1. fcc Pd(111)/tetragonal Bi2O2Te(103) contact: ML-r2SCAN+rVV10 with HSE06 band edges (remark: this method failed a lab check) Schottky barrier height for holes 0.45 eV
2. KRbBiW3O12 in Cm, no. 8: ML-r2SCAN meta-GGA reflectivity (633 nm) 13.3 %